Please note that all values here are machine-learned estimates of the indicated method's results, not actual calculations or measurements. Some random noise has been added.

Going by ML-hybrid DFT (HSE06), the binding energy of the complex (isolated defects minus complex) for neutral defects for a bromine dopant on a silicon site paired with gold at an interstitial site in zincblende SiGe (an ordered alloy) should be 2.4 eV.
Based on ML-hybrid DFT (HSE06), the Eb for neutral defects (positive means attraction) for an O–Sr defect pair (O(Ge)–Sr(Ge)) in diamond-cubic germanium is estimated at 3.58 eV.
System: the complex formed when interstitial Na joins the dopant-decorated vacancy B2V in diamond-cubic Ge (Fd-3m) (remark: all defects neutral); functional: ML-hybrid DFT (HSE06); interstitial trapping energy: 2.9 eV.
For a system consisting of vanadium on Si's site next to interstitial Na in zinc-blende SiGe (F-43m, an ordered alloy), the ML-hybrid DFT (HSE06) pair binding energy (neutral pair from neutral constituents, > 0 is attractive) is 0.9 eV.
Note that the ML-hybrid DFT (HSE06) binding energy (isolated defects minus complex) for neutral pair from neutral constituents for B_Ge-Mo_Ge in diamond-cubic Ge (Fd3̄m, no. 227) is about 0.30 eV.
In the ML-hybrid DFT (HSE06) description of the complex formed when interstitial Cr joins a complex of one vacancy and two Zn on adjoining lattice sites in diamond-cubic Ge (Fd-3m, no. 227), the interstitial detachment energy (cost of moving the added interstitial far from the cluster, all species neutral) is 2.3 eV.
Here the association energy (energy released on pairing) for neutral pair from neutral constituents for the Sn-B pair (Sn_{Ge}–Bᵢ) in zinc-blende Si₀.₅Ge₀.₅ (ordered alloy phase) is given by ML-hybrid DFT (HSE06) as about 0.52 eV.
Modelling an oxygen interstitial defect complexed with selenium incorporated on the germanium sublattice (O_{i}–Se_{Ge}) in zinc-blende Si0.5Ge0.5 (F-43m, ordered alloy) with ML-hybrid DFT (HSE06), one finds that the association energy (neutral pair from neutral constituents, positive = bound) is about 1.3 eV.
For the binding energy (positive if they attract) (between neutral defects) for the lithium-carbon pair (Li(Si)–C(i)) in Si-I, the ML-hybrid DFT (HSE06) value is 3.8 eV.
